A fitted model's guesses for real and hypothetical materials (not first-principles results):

- hexagonal Co(10-10)/Cu3Au(111) junction: ML-r²SCAN+rVV10 contact potential across the interface -0.16 eV
- Ir3Si(101)/LaZn(111) junction: ML-r²SCAN+rVV10 contact potential across the interface 2.05 eV
- FePt(001)/Nb2C(100) junction: ML-r²SCAN+rVV10 contact potential across the interface 1.26 eV
- FeRh(100)/ErMg(110) junction: ML-r²SCAN+rVV10 contact potential across the interface 0.49 eV
- ErSb(100)/Cu2SnTe3(121) junction: ML-r²SCAN+rVV10 contact potential across the interface -0.44 eV
- CoSi(100)/TiTe2(0001) junction, fit 2: ML-r²SCAN+rVV10 contact potential across the interface -0.37 eV
- Pm-3m YMg(100) on P63/mmc Ti2AlN(0001): ML-r²SCAN+rVV10 contact potential across the interface -1.75 eV
- NbAu2(11-20)/LaZn5(0001) junction, fit 2: ML-r²SCAN+rVV10 contact potential across the interface 0.57 eV
- Zn(0001)/Na(110) junction: ML-r²SCAN+rVV10 contact potential across the interface 1.34 eV
- Li(111)/LaZn5(0001) junction: ML-r²SCAN+rVV10 contact potential across the interface -1.92 eV
- RuB2(001)/HfIr3(110) junction, fit 4: ML-r²SCAN+rVV10 contact potential across the interface -1.11 eV
- Pm-3m LiTl(110) on Fm-3m TaN(100): ML-r²SCAN+rVV10 contact potential across the interface 0.54 eV
- BaMoO3(100)/ZrC(100) junction: ML-r²SCAN+rVV10 contact potential across the interface -0.80 eV
- Ta(110)/V(100) junction: ML-r²SCAN+rVV10 contact potential across the interface 1.13 eV
- MoP2(010)/NbGa3(001) junction: ML-r²SCAN+rVV10 contact potential across the interface 0.52 eV
- FeAl6(001)/ZrTe(10-11) junction, fit 2: ML-r²SCAN+rVV10 contact potential across the interface 1.13 eV
- P63/mmc Cd(0001) on Im-3m W(110): ML-r²SCAN+rVV10 contact potential across the interface -1.06 eV
- P4/mbm V3B2(100) on I4/mmm TiAl3(112): ML-r²SCAN+rVV10 contact potential across the interface -0.35 eV
- Na(100)/Ag3Sn(001) junction: ML-r²SCAN+rVV10 contact potential across the interface -1.73 eV
- I4/mmm ZrAl3(001) on Fd-3m LaNi2(111): ML-r²SCAN+rVV10 contact potential across the interface 0.94 eV
- TiSe(10-10)/Au(111) junction: ML-r²SCAN+rVV10 contact potential across the interface -1.34 eV
- Cu3Al(100)/Pt2Ge3(100) junction: ML-r²SCAN+rVV10 contact potential across the interface 0.20 eV
- Pm-3m TiRu(110) on Pm-3m TbMg(111): ML-r²SCAN+rVV10 contact potential across the interface 1.68 eV
- Pm-3m TmTl(111) on Pm-3m ZrIr3(100): ML-r²SCAN+rVV10 contact potential across the interface -1.72 eV